Surrogate-model predictions

h-BN (P63/mmc), K on B's site next to N on B's site | ML-HSE06 | binding energy (isolated defects minus complex) for (K_B-N_B)¹⁻ formed from K_B¹⁻ + N_B⁰ 2.91 eV
hafnium zirconium oxide (HfZrO₄) (Pc), aluminum on the zirconium site next to the iron interstitial, alloy with ordered site occupancy | ML-estimated HSE06 | binding energy (isolated defects minus complex) for (Al_Zr-Feᵢ)¹⁺ formed from Al_Zr¹⁻ + Feᵢ²⁺ 1.21 eV
4H-CSi (P6₃mc), chlorine on the carbon site next to nitrogen on the carbon site | estimated HSE06 | binding energy (isolated defects minus complex) for Fermi energy at the valence band edge -1.28 eV
wurtzite GaN, niobium on the gallium site next to yttrium on the gallium site | ML-HSE06 | binding energy (isolated defects minus complex) for (Nb_Ga-Y_Ga)⁰ formed from Nb_Ga⁰ + Y_Ga⁰ 0.21 eV
m-HfO₂, arsenic on the hafnium site next to the carbon interstitial | ML-estimated HSE06 | binding energy (isolated defects minus complex) for Fermi level at the host's own trapped hole's level -0.21 eV
A-La₂O₃, sulfur on the oxygen site next to titanium on the lanthanum site | estimated HSE06 | binding energy (isolated defects minus complex) for (S_O-Ti_La)¹⁻ formed from S_O⁰ + Ti_La¹⁻ 0.86 eV
fluorite CaF₂, nitrogen on the fluorine site next to a fluorine vacancy | ML-HSE06 | binding energy (isolated defects minus complex) for (N_F-V_F)²⁻ formed from N_F²⁻ + V_F⁰ 0.22 eV
wurtzite AlN (P63mc), interstitial Li next to interstitial vanadium (V, which isn't a vacancy) | ML-HSE06 | binding energy (isolated defects minus complex) for neutral defects 1.63 eV
quartz (O₂Si) (P3₂21), carbon on the oxygen site next to selenium on the oxygen site | ML-estimated HSE06 | binding energy (isolated defects minus complex) for (C_O-Se_O)¹⁻ formed from C_O¹⁻ + Se_O⁰ 0.96 eV
alpha-Al2O3 (R-3c), Hf on Al's site next to Lu on Al's site | ML-HSE06 | binding energy (isolated defects minus complex) for (Hf_Al-Lu_Al)¹⁻ formed from Hf_Al¹⁻ + Lu_Al⁰ 0.95 eV
InGaZnO4 (P2/m), vacancy of Ga next to a vacancy of Zn, an ordered alloy | estimated HSE06 | binding energy (isolated defects minus complex) for (V_Ga-V_Zn)⁴⁻ formed from V_Ga²⁻ + V_Zn²⁻ -0.74 eV
C (Fd-3m), Mg on C's site next to Te on C's site | ML-estimated HSE06 | binding energy (isolated defects minus complex) for (Mg_C-Te_C)¹⁺ formed from Mg_C¹⁻ + Te_C²⁺ 5.01 eV
wurtzite BeO (P63mc), Mo on Be's site next to interstitial F | estimated HSE06 | binding energy (isolated defects minus complex) for (Mo_Be-Fᵢ)⁵⁻ formed from Mo_Be²⁻ + Fᵢ³⁻ 0.45 eV
2H-WSe2 (P63/mmc), interstitial Fe next to interstitial Ni | ML-HSE06 | binding energy (isolated defects minus complex) for (Feᵢ-Niᵢ)²⁺ formed from Feᵢ¹⁺ + Niᵢ¹⁺ -0.17 eV
CuAu-type As₂GaIn, scandium on the indium site next to the sodium interstitial, alloy with ordered site occupancy | ML-HSE06 | binding energy (isolated defects minus complex) for (Sc_In-Naᵢ)¹⁺ formed from Sc_In⁰ + Naᵢ¹⁺ 0.01 eV
rock-salt MgO, nitrogen on the oxygen site next to the copper interstitial | ML-estimated HSE06 | binding energy (isolated defects minus complex) for Fermi energy at mid-gap 1.23 eV